{"formula": "lithium uranyl phosphate (LiUO2(PO4))", "sg": "P-1", "xc": "ML-r²SCAN", "mh* [mₑ]": 8}
{"formula": "GdK2P2S7", "sg": "C2", "xc": "ML-r2SCAN+rVV10", "mh* [mₑ]": 2.1}